Output of a DFT surrogate for known or invented materials.

When CaSc deposited on Al<sub>2</sub>O<sub>3</sub> is calculated with ML-r2SCAN (remark: a learned potential made the glass; this method failed a lab check), the effective work function is 3.3 eV. We ran ML-r2SCAN on largely disordered Sc<sub>3</sub>Pt deposited on ZrO<sub>2</sub>, with 2 interfacial O atoms per nm² (remark: a learned potential made the glass; this method failed a lab check) and found that its effective work function is 3.5 eV. We ran ML-r2SCAN on crystalline W<sub>3</sub>Ta deposited on Al<sub>2</sub>O<sub>3</sub> (remark: a learned potential made the glass; this method failed a lab check) and found that its effective work function is 4.2 eV. We ran ML-r2SCAN on TiZr deposited on SiO<sub>2</sub> (remark: a learned potential made the glass; this method failed a lab check) and found that its effective work function is 3.7 eV. When Sr<sub>3</sub>Ti deposited on Al<sub>2</sub>O<sub>3</sub> is calculated with ML-r2SCAN (remark: a learned potential made the glass; this method failed a lab check), the effective work function is 3.3 eV. We ran ML-r2SCAN on Ca<sub>3</sub>Cu deposited on Al<sub>2</sub>O<sub>3</sub> (remark: a learned potential made the glass; this method failed a lab check) and found that its effective work function is 3.3 eV. We ran ML-r2SCAN on AlRh deposited on HfSiO<sub>4</sub> (remark: a learned potential made the glass; this method failed a lab check) and found that its effective work function is 4.4 eV. When crystalline Pt<sub>3</sub>Tc deposited on ZrO<sub>2</sub>, with 2 interfacial O atoms per nm² is calculated with ML-r2SCAN (remark: a learned potential made the glass; this method failed a lab check), the effective work function is 5.2 eV. When NbSn deposited on ZrO<sub>2</sub>, with 7 interfacial O atoms per nm² is calculated with ML-r2SCAN (remark: a learned potential made the glass; this method failed a lab check), the effective work function is 4.4 eV. When HfRh deposited on ZrO<sub>2</sub> is calculated with ML-r2SCAN (remark: a learned potential made the glass; this method failed a lab check), the effective work function is 3.8 eV. We ran ML-r2SCAN on Ru<sub>3</sub>Ir deposited on HfO<sub>2</sub> (remark: a learned potential made the glass; this method failed a lab check) and found that its effective work function is 4.4 eV. We ran ML-r2SCAN on crystalline Ta<sub>3</sub>Ga deposited on Al<sub>2</sub>O<sub>3</sub>, with 2 interfacial O atoms per nm² (remark: a learned potential made the glass; this method failed a lab check) and found that its effective work function is 4.0 eV. We ran ML-r2SCAN on Ba<sub>3</sub>Ti deposited on ZrO<sub>2</sub>, with 7 interfacial O atoms per nm² (remark: a learned potential made the glass; this method failed a lab check) and found that its effective work function is 3.5 eV. We ran ML-r2SCAN on Hf<sub>3</sub>Al deposited on ZrO<sub>2</sub> (remark: a learned potential made the glass; this method failed a lab check) and found that its effective work function is 3.7 eV. We ran ML-r2SCAN on Re<sub>3</sub>Pd deposited on SiO<sub>2</sub> (remark: a learned potential made the glass; this method failed a lab check) and found that its effective work function is 4.4 eV. When Co<sub>3</sub>Mo deposited on HfO<sub>2</sub> is calculated with ML-r2SCAN (remark: a learned potential made the glass; this method failed a lab check), the effective work function is 4.2 eV.